These notes report only estimates from a machine-learned model of what the named methods would give, not calculations or measurements. Some random noise has been added.

Estimated work of separation for the Ag(111)/GeO2(101) (rutile structure) interface with S at a coverage of 0.33 ML (remark: not checked against measurements) (surrogate r2SCAN): 0.33 J/m2.
The surrogate HSE06 prediction for the binding energy (neutral pair relative to its separate neutral parts, positive if bound) of an interstitial Cu atom with an extra Mn atom between lattice sites as its nearest neighbour in Y2O3 is 0.29 eV.
Our surrogate r2SCAN estimate of the segregation energy (energy change on moving the dopant from inside the semiconductor to its most stable interface site) for Bi substituting for Ge placed at the NbSi2 (CrSi2 type)-on-Ge(110) interface (remark: an idealized interface) is -1.3 eV.
Note that the surrogate r2SCAN dopant segregation energy for interstitial F at the boundary between SiGe(110) and a film of Al (remark: an idealized interface) is about -1.35 eV.
Using surrogate HSE06, we find that the binding energy for interstitial Na and substitutional O on the As site on neighbouring sites in BAs (remark: all defects neutral) is 2.6 eV.
Turning to F on the O sublattice and one vanadium atom in place of a host La atom on neighbouring sites in La2O3 (P-3m1), the surrogate HSE06 neutral-pair binding energy (positive when the pair is more stable than its separate neutral parts) amounts to 0.55 eV.
For Re on the Si sublattice and interstitial Ag in adjacent positions in the SiGe, ordered as zinc blende (the real alloy is random) lattice (remark: all defects neutral), the defect-pair binding energy at the surrogate HSE06 level of theory is 1.4 eV.
For reference, the surrogate HSE06 binding energy (energy released when two neutral defects form a neutral pair) for the nearest-neighbour configuration of Co at an interstitial site and the B_i defect in Ge (Fd-3m) is 1.8 eV.
Applied to an empty Zn lattice site in zinc-blende ZnSe after capturing an interstitial Li atom, surrogate HSE06 gives the pair dissociation energy (energy needed to split the neutral pair into isolated neutral defects) as 3.75 eV.
Surrogate r2SCAN+rVV10 puts the work of separation for NiAl(110)/fluorite-type ThO2(111) with B at 6.3 atoms per nm² between film and substrate (remark: this method failed a lab check: a work of adhesion's change between two substrates) at 1.8 J/m2.
The table lists the surrogate r2SCAN bulk-to-interface transfer energy (dopant energy at the best interface site minus that in the semiconductor) for an extra vanadium atom between lattice sites where EuSi2 (ThSi2 type) meets Si(001) (remark: an idealized interface) as about -3.1 eV.
For TiN(001)/Ni2B(101) (CuAl2 structure) with Si at 8.8 atoms per nm² between film and substrate (remark: not checked against measurements), surrogate r2SCAN gives the relaxed separation work as 0.23 J/m2.
As for TaSi2 on Ge(111) with In substituting for Ge at the interface (remark: an idealized interface), the interface segregation energy with surrogate r2SCAN comes out at -0.22 eV.
The table lists the surrogate r2SCAN impurity-modified work of separation for the Cu(111)/SnO2(101) (rutile structure) interface with Mn impurities at 1.4e15 cm⁻² (remark: not checked against measurements) as 2.86 J/m2.
Property: impurity-modified work of separation; system: an overlayer of Au(111) on C40-type TaSi2(11-21) with 13.0 atoms of B per square nanometre at the buried interface (remark: this method has passed no lab check, and failed one on pairs that react); surrogate r2SCAN+rVV10 value: 1.49 J/m2.
